Estimates, from a fitted model

Columns: ML-estimated band gap [eV]; ML-estimated enthalpy of formation from the elements [eV/atom]; ML-estimated Debye temperature [K]; ML-estimated Young's modulus [gigapascals]
Ge2H18C6S, 5.07 -0.08 243 10.8
Sn2.4048Si1.6032P2.92, 0.79 -0.18 291 78
Al0.15In0.85P, 1.75 -0.41 318 89
In4Sb3Se, 0.25 -0.23 193 52
Er2ZnS4, 2.84 -1.96 276 79
hexagonal InO0.04N0.96 (P6_3mc, no. 186), 0.91 -0.12 382 145
Cs4Fe2Pb6Se17Sn, 0.92 -0.60 137 27.3
ZnAs1.4Ta0.6O6, 4.11 -1.90 348 88
O4Sr4Te3, 1.76 -2.18 237 61
BaZr0.25Ti0.75N2, 1.65 -1.49 365 127
AgCrSe3Sr, 0.96 -1.07 209 63
Ba6C2Mn3O14, 2.53 -2.61 312 83
In0.63Fe1.37O3, 1.98 -1.76 513 191
Cd2.7Be0.3As2, 0.38 -0.15 196 56
Br4K6Se, 3.75 -1.81 175 20.6
K2HgSb(SH)S3, 2.52 -0.70 163 23.1
monoclinic GePb2Se4 (P2_1/c, no. 14), 1.24 -0.43 155 35.2
Br2S5Zn6, 2.90 -1.01 257 58
InHg4As2.99Br3.01, 1.69 -0.39 134 32.2
Gd4InS9Sb, 2.11 -1.71 263 74
Cs4.95Rb0.05P5Se12, 2.18 -0.73 117 14.5
Ba0.97Sr0.03ZrN2 (P4/nmm), 1.94 -1.49 323 111
BaZnP2, 1.03 -0.84 310 88
orthorhombic Sn0.96In0.04O (Pnma, no. 62), 1.39 -1.45 292 63
Br24Rb6Ru2Ti3, 1.39 -1.43 119 15.0
Ba6GeS14Zn6, 2.95 -1.62 276 70
AuNaS2, 1.59 -0.53 176 31.1
LaN5Sn3, 1.58 -0.41 456 231
Cs2Sc2Se10Sn3, 1.59 -1.09 162 29.5
CsGaKNdTe4, 1.75 -1.19 137 24.6
orthorhombic CoO0.02As0.98S (Pca2_1, no. 29), 0.62 -0.53 502 249
Cu2ZnGeSeO0.2S2.8, 1.94 -0.56 315 84